Output of a DFT surrogate for real and hypothetical materials (not calculations)

ML-r2SCAN+rVV10 predicts that Fr2KAmCl6 in Fm-3m has a density of 4.32 g/cm³.
ML-DFT (r2SCAN) predicts that V5Si3N in P63/mcm has a density of 5.51 g/cm³.
ML-r2SCAN+rVV10 predicts that Na3ScBr6 in R3 has a density of 3.47 g/cm³.
ML-hybrid DFT (HSE06) predicts that BaLu2Sn5 in Fdd2 has a density of 7.84 g/cm³.